This document contains no calculations or measurements, only machine-learned estimates of what each named method would give. Some random noise has been added.

Here the binding energy of the complex (neutral pair from neutral constituents, isolated defects minus complex) for an O-for-N substitution paired with a Si-for-N substitution in h-boron nitride (P6_3/mmc) is given by surrogate hybrid DFT (HSE06) as 3.8 eV.
Surrogate DFT (r2SCAN) predicts the segregation energy (minimum dopant energy over interface sites minus its energy within the semiconductor) for tin on the Ge sublattice at the interface that Ge (111) forms with Y$_{5}$Ge$_{3}$ (remark: an idealized interface) to be -0.5 eV.
Entry for F on Ge's site next to In on Si's site in zinc-blende SiGe (F-43m, an ordered alloy): surrogate hybrid DFT (HSE06) binding energy (positive = bound) for neutral defects = 2.5 eV.
Question: For the (Nb_Cu–Re_Cu) defect complex in cuprite (red copper oxide), what is the association energy for neutral pair from neutral constituents (positive means attraction) in surrogate hybrid DFT (HSE06)? Answer: about 3.3 eV.
Estimated binding energy for neutral pair from neutral constituents (positive means attraction) for S on Si's site next to interstitial Zn in zinc-blende SiGe (F-43m, an ordered alloy) (surrogate hybrid DFT (HSE06)): about 1.63 eV.
As for Ir (111) on Na$_{2}$O (111) with oxygen at 3.8 atoms per nm² trapped beneath the film (remark: not checked against measurements), the relaxed separation work (lower of the values for leaving the impurity on the film or on the substrate) with surrogate DFT (r2SCAN) comes out at 0.63 J/m^2.
Q: What is the surrogate hybrid DFT (HSE06) binding energy E_b for neutral pair from neutral constituents (positive if bound) for a Mn–Mn defect pair (Mn_{i}–Mn_{i}) in wurtzite ZnO (P6_3mc, no. 186)? A: about 2.7 eV.
If you need the association energy for neutral pair from neutral constituents (energy cost of separating the pair) for the Ba_Si–S_Ge pair in zinc-blende Si0.5Ge0.5 (F-43m, #216, an ordered alloy), surrogate hybrid DFT (HSE06) gives 3.6 eV.
